Estimates for ideal, clean interfaces

compound & method & remark & work of separation [J/m²] \\
\hline
hexagonal Ta$_2$AlC (0001)/cubic CdF$_2$ (110) stack & surrogate r2SCAN+rVV10 & this method failed a lab check: work of separation & 2.42 \\
Cmmm Ta5B6(010) on P21/c HfO2(11-1) & surrogate r2SCAN+rVV10 & this method failed a lab check: work of separation & 1.85 \\
monoclinic BiO$_2$ (11-1)/rhombohedral Ga$_3$PO$_7$ (11-20) stack & surrogate r2SCAN+rVV10 & - & 1.55 \\
tetragonal Ba$_4$Sb$_2$O (001)/cubic BaF$_2$ (111) stack & surrogate r2SCAN+rVV10 & - & 0.33 \\
cubic LaZn (100)/orthorhombic ZnGeN$_2$ (010) stack & surrogate r2SCAN+rVV10 & this method failed a lab check: work of separation & 3.11 \\
HfC (001)/Ce (001) interface & surrogate r2SCAN+rVV10 & this method has passed no lab check, and failed one on pairs that react & 2.58 \\
CsCl-type TiTc (110)/tetragonal Ti$_5$Te$_4$ (110) stack & surrogate r2SCAN+rVV10 & - & 2.14 \\
Fd-3m ZnFe2O4(100) on I41/amd BaCu2O2(001) & surrogate r2SCAN+rVV10 & - & 1.98 \\